Rough figures, taken from calculations and perturbed at random.

Within the approximate r2SCAN+rVV10 with HSE06 band edges approximation, the electron barrier from the lower sheet into the upper for 1L-ZrNCl/1L-HfSeS takes the value about 0.11 eV.
Q: What is the approximate r2SCAN+rVV10 with HSE06 band edges valence offset (film less substrate) for cubic MgRh2O4(110) with a cubic NbRuSb(110) overlayer? A: about 1.04 eV.
The approximate r2SCAN with HSE06 band edges hole barrier for the Yb3Ge5/ZnO(000-1) interface (remark: this method failed its lab check) is 3.22 eV.
The short answer is that the approximate r²SCAN top of the highest hop in which the guest moves for silver-vacancy-assisted migration of silver-site vanadium in fcc silver (Fm-3m) is 0.74 eV.
Within the approximate r2SCAN+rVV10 approximation, the work of separation for W5Si3-type V5Si3(110)/ε-Ni3N(0001) takes the value 4.98 J/m².
The approximate r²SCAN upper bound on the migration barrier (in all three dimensions) for interstitial nitrogen (N_i) diffusion in garnet YAG (Ia-3d, q=-1) is 1.0 eV.
According to approximate r²SCAN, the lowest energy found relative to the nearest pair (charge +2, 3.96 Å apart) for Ti_Zr-V_O in monoclinic zirconia (P2_1/c) equals 0.38 eV.
